Estimated by a model fitted to DFT

We ran estimated r2SCAN on tin hopping between interstitial positions in cadmium(II) telluride (CdTe) [No. 216] (zinc-blende, 4+ charge state) and found that its migration barrier is 1.3 eV. When Si migration by the vacancy mechanism in ZnSe [F-43m] (zinc-blende, on Zn's site, paired with a vacancy of Zn, charge 0) is calculated with surrogate r2SCAN, the migration barrier is 1.95 eV. We ran surrogate r2SCAN on aluminum hopping between interstitial positions in zirconium(IV) oxide (ZrO2) [No. 137] (tetragonal, 3+ charge state) and found that its migration barrier is 1.92 eV. We ran ML-r2SCAN on boron hopping between interstitial positions in yttrium sesquioxide (Y2O3) [No. 206] (bixbyite, 1- charge state) and found that its migration barrier is 1.83 eV. When molybdenum hopping between interstitial positions in scandium sesquioxide (Sc2O3) [No. 206] (bixbyite, 4+ charge state) is calculated with ML-predicted HSE06, the migration barrier is 2.2 eV. We ran ML-predicted r2SCAN on Ta migration by the interstitial mechanism in GaP [F-43m] (zinc-blende, charge +2) and found that its migration barrier is 1.88 eV. When ruthenium hopping between interstitial positions in germanium (Ge) [No. 227] (diamond-cubic, 3+ charge state) is calculated with estimated r2SCAN, the migration barrier is 0.96 eV. We ran ML-predicted r2SCAN on Y migration by the vacancy mechanism in TiO2 [P42/mnm] (rutile, on Ti's site, paired with a vacancy of Ti, charge -5) and found that its migration barrier is 2.02 eV. When migration of the Ta_Ca–V_Ca pair in calcium difluoride (CaF2) [No. 225] (fluorite-type, 1- charge state) is calculated with surrogate r2SCAN, the migration barrier is 2.8 eV. We ran surrogate r2SCAN on platinum hopping between interstitial positions in yttrium oxide fluoride (YOF) [No. 166] (rhombohedral, 2+ charge state) and found that its migration barrier is 1.91 eV. We ran ML-r2SCAN on migration of the Cl_O–V_O pair in beryllium monoxide (BeO) [No. 186] (wurtzite, 3+ charge state) and found that its migration barrier is 2.72 eV. We ran ML-HSE06 on gold hopping between interstitial positions in aluminium arsenide (AlAs) [No. 216] (zinc-blende, 1+ charge state) and found that its migration barrier is 0.41 eV.